{"compound": "CaCuP", "space_group": "P63/mmc", "system": "Se_P defect, at the allowed chemical potentials that minimize its formation energy", "method": "ML-r2SCAN with HSE06 band edges", "remark": "further charges may be stable", "formation energy (EF = Eg/2) [eV]": 1.79}
{"compound": "amorphous Hf36Co35Al19Si10 oxide", "method": "ML-r2SCAN+rVV10", "remark": "a learned potential made the glass", "formation energy [eV/atom]": -3.00}
{"compound": "K3NaMg2Si2O8", "space_group": "Pc", "method": "ML-r2SCAN+rVV10", "formation energy [eV/atom]": -2.72}
{"compound": "amorphous Fe52Al48 oxynitride with 41% N", "method": "ML-r2SCAN with HSE06's shift", "remark": "a learned potential made the glass; this method failed a lab check", "predicted Tauc band gap [eV]": 3.41}
{"compound": "AcPb2", "space_group": "I41/amd", "method": "ML-r2SCAN", "bulk modulus [GPa]": 45.6}
{"compound": "GaRhO3", "space_group": "R-3", "method": "ML-r2SCAN", "predicted VBM–CBM gap [eV]": 1.80}
{"compound": "Nb6ReAu", "space_group": "Pm-3", "method": "ML-r2SCAN", "predicted VBM–CBM gap [eV]": 0.00}
{"compound": "Ba2YInO5", "space_group": "Cmc21", "method": "ML-r2SCAN", "modulus of rigidity (G) [GPa]": 38.8}
{"compound": "K3LaSc2Te6", "space_group": "C2/m", "method": "ML-r2SCAN+rVV10", "formation energy [eV/atom]": -1.56}
{"compound": "Hf", "space_group": "P63/mmc", "system": "single silicon impurity atom", "method": "ML-r2SCAN", "solution energy E_sol (elemental solute reference) [eV]": -0.59}
{"compound": "Ho3Mg13In3Bi6", "space_group": "I4/m", "method": "ML-r2SCAN", "modulus of rigidity (G) [GPa]": 21.2}
{"compound": "RaLaFe2O5", "space_group": "P4/mmm", "method": "ML-HSE06", "predicted VBM–CBM gap [eV]": 0.81}
{"compound": "amorphous In0.6Ge0.27Sn0.13O1.7", "method": "ML-r2SCAN+rVV10", "remark": "a learned potential made the glass", "E [GPa]": 102}
{"compound": "AgCuV2O6", "space_group": "C2/c", "system": "Vac_O× defect, under oxygen-rich conditions", "method": "ML-r2SCAN", "E_form [eV]": 3.78}
{"compound": "(001)-oriented La2InS6 surface", "space_group": "P21/c", "method": "ML-r2SCAN+rVV10", "surface energy [J/m²]": 0.59}
{"compound": "Ga2Al3Ge10P5", "space_group": "Pmm2", "system": "Al_Ga defect", "method": "ML-HSE06", "remark": "further charges may be stable", "transition level ε(0/−1) measured from the VBM [eV]": 1.31}